Rough figures, taken from calculations and perturbed at random

compound  space group  system  method  result
3C-SiC  F-43m  nearest-neighbour pair of the C vacancy and N on the C sublattice  approximate HSE06  pair binding energy (N_C(+1) + v_C(+1) → N_C–v_C(+2)) -0.73 eV
c-Si  -  Zn atom occupying a Si site paired with interstitial F  approximate HSE06  binding energy for Zn_Si(0) + F_i(+1) → Zn_Si–F_i(+1) 0.91 eV
α-Al2O3  -  Ca on Al's site next to Cl on O's site  approximate HSE06  Fermi-level-dependent binding energy at the valence band's top 0.36 eV